Calculated results with some random noise added

{"formula": "monoclinic HfO2", "sg": "P21/c, No. 14", "case": "complex of an O vacancy and Hf-site Nb", "xc": "approximate DFT-HSE06", "binding energy for Fermi level at the host's own trapped hole's level (positive if bound) [eV]": -0.22}
{"formula": "Si", "case": "complex of a Na interstitial and a Ge substitutional", "xc": "approximate DFT-HSE06", "binding energy for neutral defects (positive if bound) [eV]": 0.32}